Surrogate-model predictions for materials that may not exist

[ML-r2SCAN] AlIn₆AsPd₃Ru [P6̄2m]: modulus of elasticity in shear = 35 GPa
[ML-r2SCAN] Nb2NiIn3 [P63/mmc]: modulus of elasticity in shear = 72 GPa
[ML-r2SCAN] YZr₁₂C₈O₈ [R3̄m]: modulus of elasticity in shear = 86 GPa
[ML-r2SCAN] Hf3Ti2GeO12 [I41/a]: modulus of elasticity in shear = 71 GPa
[ML-r²SCAN+rVV10] Zr₆CuIr₃Rh₂ [P6̄2m]: modulus of elasticity in shear = 49 GPa
[ML-r2SCAN] CaRh₂In₂ [P4/mbm]: modulus of elasticity in shear = 42 GPa
[ML-r²SCAN+rVV10] V₃CrAg₂Se₂S₆ [C2]: modulus of elasticity in shear = 21 GPa
[ML-r2SCAN] La₄B₈Ir₉ [P3̄m1]: modulus of elasticity in shear = 94 GPa
[ML-r2SCAN] LaHS [P2₁3]: modulus of elasticity in shear = 43 GPa
[ML-r2SCAN] ordered Ti₀.₅Hf₀.₅Te [P4/mmm]: modulus of elasticity in shear = 46 GPa
[ML-r2SCAN] La₆Ge₂PN [P2₁/c]: modulus of elasticity in shear = 27 GPa
[ML-r²SCAN+rVV10] CsMgZnCl5 [C2/c]: modulus of elasticity in shear = 11 GPa
[ML-PBEsol] Fe₄N₂As [Cmcm]: modulus of elasticity in shear = 86 GPa
[ML-PBEsol] MgVN2 [P63/mmc]: modulus of elasticity in shear = 162 GPa
[ML-r2SCAN] Sr2Pt4SiAs3 [P-4m2]: modulus of elasticity in shear = 32 GPa
[ML-r2SCAN] Y2NbN3 [P63/mmc]: modulus of elasticity in shear = 148 GPa
[ML-r2SCAN] Ca₄Nb₂V₆Te₂O₂₁ [P2₁/c]: modulus of elasticity in shear = 45 GPa
[ML-r²SCAN+U] ordered Rb₁.₅Li₁.₅FeF₆ [Ia3̄d]: modulus of elasticity in shear = 20 GPa
[ML-r2SCAN] ordered TlMg₀.₅Cd₀.₅O₂ [P4/mmm]: modulus of elasticity in shear = 44 GPa
[ML-r²SCAN+rVV10] NaBaPoF [P3]: modulus of elasticity in shear = 17 GPa
[ML-r2SCAN] MnCoSb₂ [P3̄m1]: modulus of elasticity in shear = 50 GPa
[ML-r2SCAN] CoAl₆Ga₂ [P6̄2m]: modulus of elasticity in shear = 46 GPa
[ML-r2SCAN] La₂In₃Ge₃Au₃ [P6̄2m]: modulus of elasticity in shear = 28 GPa
[ML-r2SCAN] ordered LiCaSb₀.₇₅As₀.₂₅ [Pmc2₁]: modulus of elasticity in shear = 31 GPa